Estimates for ideal, clean interfaces

Q: What does ML-estimated r2SCAN+rVV10 give for a film of CuAu(001) (P4/mmm) on zirconium nitride (100) (Fm-3m)?
A: The separation work is 2.44 J/m^2.

Task: estimate the ML-estimated r2SCAN+rVV10 result for a film of zinc tin arsenide (110) (I-42d) on ScAlN2(010) (Pmc21) [wurtzite (10-10)].
Answer: separation work 1.27 J/m^2

Q: What does ML-estimated r2SCAN+rVV10 give for a film of Mo3Ge(110) (Pm-3n) on CaAg(001) (Cmcm)?
A: The separation work is 2.34 J/m^2.

Q: What does ML-estimated r2SCAN+rVV10 give for Pnma IrSi(011) on Pnnm FeP2(001) (remark: this method failed a lab check: work of separation)?
A: The separation work is 2.92 J/m^2.

Task: estimate the ML-estimated r2SCAN+rVV10 result for a film of hafnium disilicide (021) (Cmcm) on germanium(110) (Fd-3m) (remark: this method failed a lab check: work of separation).
Answer: separation work 1.82 J/m^2

Task: estimate the ML-estimated r2SCAN+rVV10 result for a film of copper(111) (Fm-3m) on copper germanium sulfide (010) (Cc) (remark: this method failed a lab check: work of separation).
Answer: separation work 1.59 J/m^2

Q: What does ML-estimated r2SCAN+rVV10 give for a film of silver indium sulfide (110) (I-42d) on barium titanate (110) (P4mm)?
A: The separation work is 1.16 J/m^2.

Q: What does ML-estimated r2SCAN+rVV10 give for a film of LaCd(100) (Pm-3m) on nickel nitride (0001) (P6322)?
A: The separation work is 4.07 J/m^2.

Q: What does ML-estimated r2SCAN+rVV10 give for Pm-3n Cr3Si(111) on Pbcn Mo2C(010)?
A: The separation work is 5.32 J/m^2.

Q: What does ML-estimated r2SCAN+rVV10 give for a film of LiZn(110) (Fd-3m) on ruthenium(0001) (P63/mmc)?
A: The separation work is 3.62 J/m^2.

Q: What does ML-estimated r2SCAN+rVV10 give for a film of NbPd3(001) (I4/mmm) on cesium bromide (100) (Pm-3m) (remark: this method failed a lab check: work of separation)?
A: The separation work is 0.64 J/m^2.

Q: What does ML-estimated r2SCAN+rVV10 give for Fd-3m ZrMo2(111) on Pnma SrCaSn(100) (remark: this method failed a lab check: work of separation)?
A: The separation work is 1.92 J/m^2.

Q: What does ML-estimated r2SCAN+rVV10 give for a film of platinum silicide (011) (Pnma) on lutetium(10-10) (P63/mmc)?
A: The separation work is 4.24 J/m^2.

Q: What does ML-estimated r2SCAN+rVV10 give for a film of YNi2(100) (Fd-3m) on Mn2Au(001) (I4/mmm)?
A: The separation work is 3.19 J/m^2.

Q: What does ML-estimated r2SCAN+rVV10 give for a film of AuSn4(001) (Ccce) on FeNi(101) (P4/mmm)?
A: The separation work is 2.36 J/m^2.

Q: What does ML-estimated r2SCAN+rVV10 give for Fm-3m Co(100) on I4/mmm ZrH2(101)?
A: The separation work is 3.13 J/m^2.

Task: estimate the ML-estimated r2SCAN+rVV10 result for a film of ruthenium(0001) (P63/mmc) on titanium dioxide (112) (I41/amd) (remark: this method failed a lab check: work of separation).
Answer: separation work 1.19 J/m^2

Q: What does ML-estimated r2SCAN+rVV10 give for a film of LuIr2(110) (Fd-3m) on LuMg(110) (Pm-3m)?
A: The separation work is 4.06 J/m^2.

Q: What does ML-estimated r2SCAN+rVV10 give for zirconium(0001) in contact with rhombohedral perovskite-type lanthanum aluminate (11−20) (remark: this method failed a lab check: a work of adhesion's change between two substrates)?
A: The ideal work of separation (W_sep) is 2.29 J/m^2.

Q: What does ML-estimated r2SCAN+rVV10 give for a film of rhenium(0001) (P63/mmc) on ErMg(111) (Pm-3m)?
A: The separation work is 3.37 J/m^2.

Task: estimate the ML-estimated r2SCAN+rVV10 result for a film of silver subfluoride (01-11) (P-3m1) on calcium chromate (110) (I41/amd) (remark: this method failed a lab check: work of separation).
Answer: separation work 0.75 J/m^2

Q: What does ML-estimated r2SCAN+rVV10 give for a film of barium stannate (100) (Pm-3m) on Ag2SiS3(001) (P21/c)?
A: The separation work is 0.68 J/m^2.

Task: estimate the ML-estimated r2SCAN+rVV10 result for Fm-3m Pt(100) on P63/mmc RhTe(10-11).
Answer: separation work 2.83 J/m^2

Task: estimate the ML-estimated r2SCAN+rVV10 result for P6/mmm MgB2(10-11) on Fd-3m C(110) (remark: this method failed a lab check: work of separation).
Answer: separation work 3.35 J/m^2

Q: What does ML-estimated r2SCAN+rVV10 give for a film of silver copper sulfide (100) (Cmcm) on aluminum phosphide (111)A (F-43m)?
A: The separation work is 1.17 J/m^2.

Task: estimate the ML-estimated r2SCAN+rVV10 result for a film of silicon ditelluride (01-11) (P-3m1) on Ti5Te4(110) (I4/m).
Answer: separation work 0.88 J/m^2

Task: estimate the ML-estimated r2SCAN+rVV10 result for Pm-3m MgAg(110) on Fm-3m PbSe(100) (remark: this method failed a lab check: work of separation).
Answer: separation work 0.96 J/m^2

Task: estimate the ML-estimated r2SCAN+rVV10 result for P21/c TaON(111) on I4/mmm Ba2ZrO4(001).
Answer: separation work 0.63 J/m^2

Task: estimate the ML-estimated r2SCAN+rVV10 result for a film of dysprosium dihydride (110) (Fm-3m) on zinc telluride (110) (F-43m) (remark: this method failed a lab check: work of separation).
Answer: separation work 0.96 J/m^2

Q: What does ML-estimated r2SCAN+rVV10 give for a film of silver pertechnetate (001) (I41/a) on cadmium diphosphide (100) (Pna21)?
A: The separation work is 0.68 J/m^2.

Q: What does ML-estimated r2SCAN+rVV10 give for a film of magnesium(0001) (P63/mmc) on platinum manganese (001) (P4/mmm)?
A: The separation work is 2.83 J/m^2.

Q: What does ML-estimated r2SCAN+rVV10 give for a film of Mo2GaC(0001) (P63/mmc) on TiTc(111) (Pm-3m)?
A: The separation work is 5.13 J/m^2.